# Neural-network predictions for real and hypothetical materials

junction between GaAs1−xSbx (x = 0.875) and InAs1−xPx (x = 0.375), pseudomorphic on Hg0.5625Mg0.4375S(001) / ML-HSE06+SOC (remark: this method failed a lab check) / CBO (InAs0.625P0.375 − GaAs0.125Sb0.875) -0.8 eV
Hf2Nb2O9 deposited on 1L-WSe2 / ML-r2SCAN with hybrid band edges (remark: a learned potential made the glass; this method failed a lab check) / conduction band discontinuity (Hf2Nb2O9 relative to WSe2) 0.1 eV
amorphous 83SiO2·11.7Ga2O3·5.3P2O5 / ML-DFT-r2SCAN (remark: a learned potential made the glass) / static k value 4.6
Y2PtZrO6 in C2/m, No. 12, oxygen vacancy (V_O) / ML-DFT-HSE06 (remark: further charges may be stable) / E(0/−) - E_VBM 2.2 eV
Pa2Os6As in Fm-3m, No. 225 / ML-r2SCAN+rVV10 / B0 279 GPa
F-43m GaAs(100) on P4/nmm WO3(001) / ML-r2SCAN+rVV10 (remark: this method failed a lab check) / work of separation (WoS) 0.7 J m-2
CsBiGeCl6 in P312, No. 149 / ML-r2SCAN+rVV10 / predicted band gap 3.4 eV
Fe4Co4PtGa in P4/mmm, No. 123 / ML-DFT-r2SCAN / ΔEf -0.2 eV per atom
La2PdSiO6 in P-1, No. 2, oxygen interstitial (O_i) / ML-DFT-HSE06 (remark: further charges may be stable) / E(0/−) - E_VBM 1.4 eV
amorphous Bi44Ti29Pb27 oxide / ML-r2SCAN with HSE06's shift (remark: a learned potential made the glass; this method failed a lab check) / predicted Tauc gap energy ET 3.3 eV
YAg2 in P63/mmc, No. 194, (10-10)-oriented surface / ML-DFT-r2SCAN / work function Φ 3.5 eV
Ba2AlSn2F11 in P32, No. 145 / ML-DFT-r2SCAN / hole eff. mass 6 m_e